According to ML-RPBE, the (110) surface of Nb3Mo2Pd (space group P4/mmm) has a H adsorption energy (RPBE) of -0.8 eV.
According to ML-r²SCAN, tetragonal Sn8N5(001) (space group P-4m2) has a ΔE_F* (r2SCAN) of -0.7 eV.
According to ML-RPBE, orthorhombic Nb2NiSeS4(010) (space group Cmcm) has a H adsorption energy (RPBE) of 0.3 eV.
According to ML-r²SCAN, the (011) surface of NiSnTe (space group Pmn21) has a ΔE_OOH* (r2SCAN) of 3.7 eV.
At the ML model of the study of adsorption in HSE06 (starting from r2SCAN's structures) level, cubic PtTlPb(111) (space group F-43m) shows a HSE06 adsorption energy of H2O of -0.2 eV.
At the ML-BEEF-vdW, on RPBE's structures level, cubic Zr3Tl(221) (space group Pm-3m) shows a CO adsorption energy (BEEF-vdW) of -3.0 eV.
According to ML-RPBE, orthorhombic La3Ge2Si(021) (space group Cmcm) has an O adsorption energy (RPBE) of -2.1 eV.
According to ML-RPBE, the (010) surface of TcNbAl3 (space group Cmcm) has a CO adsorption energy (RPBE) of -1.0 eV.
At the ML-RPBE level, the (103) surface of FeMg6Co5 (space group Immm) shows a N adsorption energy (RPBE) of -0.9 eV.
At the ML-RPBE level, cubic Zr4BN3(211) (space group Pm-3m) shows a H adsorption energy (RPBE) of -0.7 eV.
According to ML-RPBE, tetragonal ordered Ba0.5Ca2.5Ag(312) (space group I4/m) has an O adsorption energy (RPBE) of -2.7 eV.
At the ML model of the study of adsorption in HSE06+D4 (starting from r2SCAN's structures) level, hexagonal CeCo3B2(10-11) (space group P6/mmm) shows an OH adsorption energy (HSE06+D4) of -1.8 eV.
At the ML model of the study of adsorption in HSE06 (starting from r2SCAN+rVV10's structures) level, the (114) surface of Sr3Te2Ga3 (space group Cmcm) shows a HSE06 adsorption energy of COOH of -1.4 eV.
At the ML-RPBE level, the (10-1) surface of ScFe3Al2 (space group C2/m) shows a H adsorption energy (RPBE) of -0.6 eV.
According to ML-RPBE, cubic AuAg(110) (space group Pm-3m) has a H adsorption energy (RPBE) of 0.2 eV.
At the ML-r²SCAN level, tetragonal CuAs3(210) (space group P-4m2) shows a ΔE_H* (r2SCAN) of -0.4 eV.
According to an ML model of the study of adsorption in HSE06+D4 (starting from r2SCAN's structures), tetragonal CaTc2Ge2(110) (space group I4/mmm) has a NH3 adsorption energy (HSE06+D4) of -1.1 eV.
At the ML-RPBE level, rhombohedral Ti3TcC4(0001) (space group R-3m) shows a C adsorption energy (RPBE) of 1.8 eV.
According to ML-RPBE, triclinic FeRhIr3(10-1) (space group P-1) has an OOH adsorption energy (RPBE) of 3.2 eV.
At the ML-RPBE level, tetragonal Y5Ru4Sn(113) (space group P4/mmm) shows a H adsorption energy (RPBE) of -1.0 eV.
At the ML-RPBE level, orthorhombic LuTaGe(101) (space group Pnma) shows a H adsorption energy (RPBE) of -1.1 eV.
According to ML-r²SCAN, monoclinic Lu5Ir2O12(11-2) (space group C2/m) has a ΔE_NH3* (r2SCAN) of -1.8 eV.
At the ML-r²SCAN level, hexagonal Lu2CoAl3(0001) (space group P6_3/mmc) shows a ΔE_H2O* (r2SCAN) of -1.0 eV.
According to ML-RPBE, rhombohedral Ra3Co2O6(11-20) (space group R-3c) has a C adsorption energy (RPBE) of 3.4 eV.
According to ML-RPBE, the (111) surface of Li6Pd2H7 (space group Fm-3m) has a H adsorption energy (RPBE) of 0.0 eV.
According to an ML model of the study of adsorption in HSE06 (starting from r2SCAN's structures), the (112) surface of Eu3ZnCr3Co9O4 (space group P4mm) has an E_ad of H using HSE06 of -0.9 eV.
According to ML-RPBE, orthorhombic Y5Sc4C12N25(010) (space group Immm) has a N adsorption energy (RPBE) of 2.2 eV.
At the ML-RPBE level, rhombohedral Fe8GePIr(11-20) (space group R3m) shows a N adsorption energy (RPBE) of -0.6 eV.
At the ML-RPBE level, the (11-2) surface of GdYZrGe8 (space group Cm) shows a H adsorption energy (RPBE) of 0.0 eV.
According to ML-RPBE, the (001) surface of Co3Cu (space group I4/mmm) has a C adsorption energy (RPBE) of 1.9 eV.
At the ML-RPBE level, tetragonal YFeCoP2(111) (space group I-4m2) shows a N adsorption energy (RPBE) of -0.3 eV.
According to an ML model of the study of adsorption in HSE06 (starting from r2SCAN's structures), tetragonal MgMn11Pd10Pt2(112) (space group P-4m2) has a HSE06 adsorption energy of NH3 of -1.0 eV.